Output of a DFT surrogate for real and hypothetical materials:

With ML-r2SCAN shifted to the HSE06 gap, we obtain for Mn3DyPb2Sr2O8 in P4/mmm a linear absorption coefficient (direct transitions, 589 nm) of 1 per μm.